Machine-learning estimates for possibly hypothetical materials.

| Crystal | Space group | System | Functional | Remark | Result |
|---|---|---|---|---|---|
| hexagonal Sc2VCo3 | P63/mmc | - | ML-r2SCAN | - | bulk modulus 140 GPa |
| tetragonal Al4Hf3O12 | I4122 | - | ML-HSE06 | - | predicted band gap 6.13 eV |
| amorphous Na40Al26Si21Mg13 oxide | - | - | ML-r2SCAN+rVV10 | a learned potential made the glass | Young's modulus 69 GPa |
| tetragonal Sc4RhIr3 | I4/mmm | - | ML-r2SCAN | - | plasma frequency 3.83 eV |
| triclinic Cu2Sn2Te3S | P-1 | - | ML-r2SCAN | - | mean electron effective mass 0.33 m_e |
| Sb2O(TiO3)2 | Imm2 | (001) surface | ML-r2SCAN+rVV10 | - | surface energy 0.49 J/m2 |
| orthorhombic BaSrLa4O8 | Pmc21 | - | ML-r2SCAN | - | electronic permittivity by r2SCAN 4.13 |
| melt-quenched amorphous (TiO2)0.658(La2O3)0.221(Nb2O5)0.121 | - | - | ML-r2SCAN+rVV10 | a learned potential made the glass | density 5.00 g/cm³ |
| monolayer ZrSe3 on NbC(100) | - | - | ML-r2SCAN+rVV10 with HSE06 band edges | this method failed a lab check | electron barrier 0.39 eV |
| hexagonal F | P63/mmc | point defect S_F | ML-HSE06 | further charges may be stable | transition level above valence band (+1/0) 2.57 eV |
| VRhP | Pnma | Rh migration by the interstitial mechanism, path: the easiest | ML-r2SCAN on a learned potential's paths | - | migration barrier 1.01 eV |
| HgMgTe (Hg content 37.5%)/InSb heterostructure, (001) orientation, at the in-plane lattice constant of MgSe0.5625Te0.4375 | - | - | ML-HSE06 + SOC | this method failed a lab check | electron barrier from the first layer into the second -0.33 eV |